# Surrogate-model predictions for possibly hypothetical materials

Calculations on Cs3Li2ZrPtF13 (P-1) with ML-DFT (r2SCAN) yield a static dielectric constant of 6.52. With ML-DFT (r2SCAN), we obtain for Mg2HgSe3 (Cc) a static dielectric constant of 10.1. Calculations on CaTlHfN3 (Cc) with ML-DFT (r2SCAN) yield a static dielectric constant of 18.8. With ML-DFT (r2SCAN), we obtain for Sr5CaGa2P6 (I4/m) a static dielectric constant of 17.6. With ML-r2SCAN+rVV10, we obtain for Li3Y2PuS6 (C2/m) a static dielectric constant of 18.5. Calculations on AlGaTeSeS (R3) with ML-r2SCAN and r2SCAN+rVV10 yield a static dielectric constant of 9.2. Calculations on NaMnTi2O6 (C2/c) with ML-r2SCAN+U and HSE06 yield a static dielectric constant of 12.2. With ML-r2SCAN+U and HSE06, we obtain for SrNi2F6 (P-31m) a static dielectric constant of 5.71. With ML-DFT (r2SCAN), we obtain for Ca2BeSiF2 (P63/mmc) a static dielectric constant of 15.9. Calculations on Tl2PtSe3 (P21/m) with ML-r2SCAN and r2SCAN+rVV10 yield a static dielectric constant of 25.7. With ML-DFT (r2SCAN), we obtain for RbPb2InSe4 (Cmmm) a static dielectric constant of 66. Calculations on AgIn3Sb2Se2 (P-1) with ML-r2SCAN and r2SCAN+rVV10 yield a static dielectric constant of 16.1. Calculations on Ba2BiVO6 (Cmc21) with ML-r2SCAN0 yield a static dielectric constant of 11.1. Calculations on LiEuIrH6 (F-43m) with ML-DFT (r2SCAN) yield a static dielectric constant of 13.6. Calculations on NiWO4 (P21/c) with ML-r2SCAN+U and HSE06 yield a static dielectric constant of 32.6. With ML-DFT (r2SCAN), we obtain for Li4Al3Si3O12Br (P-43n) a static dielectric constant of 5.02.